Estimates, from a fitted model

# ML-estimated band gap [electron-volts]; ML-estimated mean atomic volume [Å³]
P21/c Lu2PbMnO6 1.64 12.4
C7Cu2N5 3.49 14.5
Br3Cl3Cs2Sn 3.52 33
IPr3Se8Si2 2.16 27
EuK2S4Si 2.49 26
Pbca EuF3Na2O3Zr 3.55 13.9
Li1.96Cs0.04Si2O5 8.03 11.4
NaO6SSb 4.22 12.8
Al0.37In0.63P 2.23 23
Al0.48Cr0.292In0.06Ga1.168O3 3.90 10.2
O4TaTm 5.08 12.0
Cu6TaZrS7.6Se0.4 1.82 19.4
Se0.2O0.8 4.05 16.2
GePrRbSe4 2.30 30
CuO9Sr3Ta2 2.70 12.7
OSW 1.87 14.7